Surrogate-model predictions

ML-estimated HSE06 hybrid DFT gives a defect pair of F in an interstitial position and Li in an interstitial position in monoclinic O2Zr (remark: shallow levels aren't counted) a transition level below conduction band (+1/0) of 4.13 eV. surrogate HSE06 hybrid DFT predicts that a defect pair of H in an interstitial position and a Zr interstitial in HfO4Zr (Pc) (ordered mixed crystal) (remark: shallow levels aren't counted) has a transition level below conduction band (+3/+1) of 1.86 eV. ML-estimated HSE06 hybrid DFT predicts that a defect pair of C-site Au and Si-site B in zinc-blende CSi (remark: shallow levels aren't counted) has a transition level below conduction band (0/-1) of 0.71 eV. surrogate HSE06 hybrid DFT gives a defect pair of Al-site C and O-site S in α-Al2O3 (remark: shallow levels aren't counted) a transition level below conduction band (0/-1) of 3.04 eV. ML-predicted HSE06 hybrid DFT gives a defect pair of F-site O and Cl in an interstitial position in fluorite CaF2 (remark: shallow levels aren't counted) a transition level below conduction band (+2/+1) of 7.91 eV. ML-predicted HSE06 hybrid DFT gives a defect pair of Hf-site Y and N in an interstitial position in monoclinic HfO2 (P2_1/c) (remark: shallow levels aren't counted) a transition level below conduction band (+2/+1) of 4.45 eV. ML-HSE06 hybrid DFT predicts that C on O's site next to C on O's site in rutile GeO2 (P42/mnm) (remark: shallow levels aren't counted) has a transition level below conduction band (+5/+4) of 3.36 eV. surrogate HSE06 hybrid DFT gives a defect pair of Cu in an interstitial position and an O interstitial in α-quartz O2Si (remark: shallow levels aren't counted) a transition level below conduction band (-1/-3) of 0.1 eV. estimated HSE06 hybrid DFT gives a defect pair of Be in an interstitial position and Be in an interstitial position in alpha-GaN (remark: shallow levels aren't counted) a transition level below conduction band (+2/+1) of 0.16 eV. ML-estimated HSE06 hybrid DFT gives a defect pair of O-site C and Si-site La in O4SiZr (I4_1/amd) (remark: shallow levels aren't counted) a transition level below conduction band (+1/0) of 2.81 eV. estimated HSE06 hybrid DFT gives a defect pair of Li in an interstitial position and a N interstitial in c-BN (remark: shallow levels aren't counted) a transition level below conduction band (+1/0) of 3.9 eV. ML-estimated HSE06 hybrid DFT predicts that Re on Sr's site next to interstitial Fe in tetragonal SrTiO3 (I4/mcm) (remark: shallow levels aren't counted) has a transition level below conduction band (+6/+5) of 2.34 eV. ML-HSE06 hybrid DFT gives Y on Sn's site next to interstitial N in rutile SnO2 (P42/mnm) (remark: shallow levels aren't counted) a transition level below conduction band (+1/0) of 1.05 eV. estimated HSE06 hybrid DFT gives a defect pair of W-site La and S-site Te in 2H-S2W (remark: shallow levels aren't counted) a transition level below conduction band (+1/0) of 1.3 eV. ML-HSE06 hybrid DFT gives a defect pair of a substitutional Ag dopant and Co in an interstitial position in c-Si (remark: shallow levels aren't counted) a transition level below conduction band (0/-1) of 0.34 eV. estimated HSE06 hybrid DFT gives a defect pair of O-site Cl and Li in an interstitial position in rutile O2Ti (remark: shallow levels aren't counted) a transition level below conduction band (+4/+2) of 2.94 eV. ML-HSE06 hybrid DFT gives a defect pair of Ga-site Li and vanadium in an interstitial position in beta-Ga2O3 (remark: shallow levels aren't counted) a transition level below conduction band (+1/0) of 1.17 eV.